{"compound": "BiInO3/LaScO3 interface, coherently strained to (001)-oriented KNbO3", "method": "an ML model of a dielectric-dependent hybrid+SOC", "remark": "this method failed a lab check", "valence band lineup (first layer measured from the second layer) [eV]": 0.81}
{"compound": "Lu5Si3 on top of Si (110)", "method": "ML-r2SCAN meta-GGA", "interfacial energy per unit area (γ_int) [J/m2]": 0.83}
{"compound": "cubic intermetallic Li3Mn8Al5", "space_group": "#221", "method": "ML-r2SCAN meta-GGA", "free-carrier plasma frequency [eV]": 3.34}
{"compound": "orthorhombic calcium rhodium sulfide Ca2RhS4", "space_group": "#55", "method": "ML-r2SCAN meta-GGA", "free-carrier plasma frequency [eV]": 1.65}
{"compound": "tetragonal CsGaPo2", "space_group": "#140", "system": "polonium vacancy defect (VPo), at the allowed chemical potentials that minimize its formation energy", "method": "ML-r²SCAN+rVV10 with HSE06 band edges", "remark": "further charges may be stable", "energy of defect formation with the Fermi level at the gap centre [eV]": 1.35}
{"compound": "VIr3 on GaSb(001)", "method": "ML-r2SCAN meta-GGA", "interfacial energy per unit area (γ_int) [J/m2]": 1.01}
{"compound": "film of Mo3W on a-Al2O3", "method": "ML-r2SCAN meta-GGA", "remark": "a learned potential made the glass", "rigid work of separation [J/m2]": 2.32}
{"compound": "tetragonal neodymium tantalate", "space_group": "#82", "method": "ML-r2SCAN meta-GGA", "CBM effective mass [m_0]": 1.56}
{"compound": "Si-Mg-O-N glass (cation ratio Si:Mg = 64:36, N/(N+O) = 0.32)", "method": "ML-HSE06 hybrid DFT", "remark": "a learned potential made the glass", "predicted gap with tail states [eV]": 4.31}
{"compound": "amorphous Si92Ni8 oxide", "method": "ML-r²SCAN with HSE06's shift", "remark": "a learned potential made the glass; this method failed a lab check", "predicted Tauc bandgap E_g [eV]": 6.12}
{"compound": "cubic zinc cobalt telluride ZnCo3Te4", "space_group": "#215", "method": "ML-HSE06, on the structure from r²SCAN", "optical dielectric constant ε_∞ calculated with HSE06": 8.5}
{"compound": "triclinic H2MnO6Sb", "space_group": "#2", "method": "ML-HSE06 hybrid DFT", "electronic part of the relative permittivity (ε_el)": 3.94}